Approximate values: calculated results with some random noise added.

Going by approximate r2SCAN+rVV10 with HSE06 band edges, the valence offset (film less substrate) for the SnO2(100)/AlF3(01-12) interface should be 2.1 eV.
For the Mg–Mg complex (MgC–MgC) in diamond (C) (remark: Mg_C–Mg_C(+2) is lower with its parts further apart; Mg_C–Mg_C(+2) may not be converged; a lower state of Mg_C–Mg_C(+2) may be missing), approximate DFT-r2SCAN gives the transition level above valence band (+2/-2) as about 1.49 eV.
The entry for the InAs–InxAl1−xAs (x = 0.8125) heterointerface, strained to In0.8125Al0.1875As (001) records the approximate HSE06 + spin-orbit coupling hole barrier from the first layer into the second as 0.0 eV.
The table lists the approximate DFT-HSE06 binding energy (positive if they attract) (Ca_Al(0) + v_Al(0) → Ca_Al–v_Al(0)) for the Ca–vacancy complex (CaAl–VAl) in AlN (remark: the host may rearrange around Ca_Al–v_Al(0); Ca_Al–v_Al can rearrange into a lower defect; v_Al can rearrange into a lower defect) as about 1.34 eV.
The entry for the Au–N complex (AuSi–NSi) in Si records the approximate DFT-r2SCAN binding energy (positive if they attract) (Au_Si(0) + N_Si(0) → Au_Si–N_Si(0)) as about 1.63 eV.
Within the approximate DFT-HSE06 approximation, the segregation energy (from the interior of In0.5Al0.5P) for Se replacing P at the interface between In0.5Al0.5P and the In0.5Ga0.5P(001) substrate (impurity sheet density 1.55×10¹⁴ cm⁻²) takes the value about 0.0 eV.
The free energy of segregation to grain boundaries obtained with approximate DFT-r2SCAN for technetium in gold at 500 K is about -0.08 eV.
At the approximate r2SCAN (VASP, relaxed) level, the shift of the electron barrier for B_Si at the a-Ti0.50(Si,Ge)0.50/Si0.5Ge0.5 contact (sample 13, plane 2, site 1, neighbours: 1 Ge, 3 Si) is about 0.10 eV.
For the YScO3(110)/Sb2TeSe2(0001) interface, the valence offset (film less substrate) at the approximate r2SCAN+rVV10 with HSE06 band edges level of theory is -1.25 eV.
Note on the C–Zr complex (CO–ZrHf) in ferroelectric orthorhombic HfO2: metastable transition level below conduction band (+3/+2) with approximate DFT-HSE06 is 3.11 eV.
